Surrogate-model predictions

According to surrogate r2SCAN+rVV10, the Cr(110)–Ta3N5(011) interface (remark: this method failed its lab check) has an interfacial work of separation of 2.5 J m-2.
At the surrogate r2SCAN+rVV10 level, rhombohedral Bi(0001) on a trigonal Ho2O2Se(0001) substrate (remark: this method failed a lab check: work of separation) shows an interfacial work of separation of 0.3 J m-2.
At the surrogate r2SCAN+rVV10 level, Fd-3m YPt2(100) on Cmcm ZrGe2(010) shows an interfacial work of separation of 3.3 J m-2.
At the surrogate r2SCAN+rVV10 level, monoclinic ZrTe3(001) on a hexagonal Ti(10-10) substrate shows an interfacial work of separation of 2.4 J m-2.
At the surrogate r2SCAN+rVV10 level, Pnma GeSe(100) on R-3m SrCeN2(10-14) shows an interfacial work of separation of 1 J m-2.
At the surrogate r2SCAN+rVV10 level, cubic YPd3(111) on a tetragonal PdHg(110) substrate shows an interfacial work of separation of 2.6 J m-2.
At the surrogate r2SCAN+rVV10 level, hexagonal V2AlC(0001) on a rhombohedral B6P(0001) substrate (remark: this method failed a lab check: work of separation) shows an interfacial work of separation of 5.4 J m-2.
According to surrogate r2SCAN+rVV10, cubic Laves phase HfMo2(100) on a trigonal TiTe2(0001) substrate has an interfacial work of separation of 2.1 J m-2.
According to surrogate r2SCAN+rVV10, tetragonal AgGaS2(101) on an orthorhombic Ag3PS4(010) substrate has an interfacial work of separation of 0.4 J m-2.
According to surrogate r2SCAN+rVV10, orthorhombic FeAl3Si2(001) on a cubic SrHg(100) substrate has an interfacial work of separation of 2.1 J m-2.
At the surrogate r2SCAN+rVV10 level, hexagonal TaB2(0001) on a rhombohedral RbDyO2(10-11) substrate (remark: this method failed a lab check: work of separation) shows an interfacial work of separation of 0.7 J m-2.
At the surrogate r2SCAN+rVV10 level, I4/mmm In(001) on Pnnm CuSe2(010) shows an interfacial work of separation of 1.1 J m-2.
At the surrogate r2SCAN+rVV10 level, monoclinic Bi2O3(010) on a rhombohedral CuInO2(01-12) substrate shows an interfacial work of separation of 0.6 J m-2.
According to surrogate r2SCAN+rVV10, P6/mmm TiB2(10-12) on R-3m KSmS2(10-14) (remark: this method failed a lab check: work of separation) has an interfacial work of separation of 1.6 J m-2.
At the surrogate r2SCAN+rVV10 level, tetragonal Mo2N(001) on a cubic ScPt3(110) substrate shows an interfacial work of separation of 3.7 J m-2.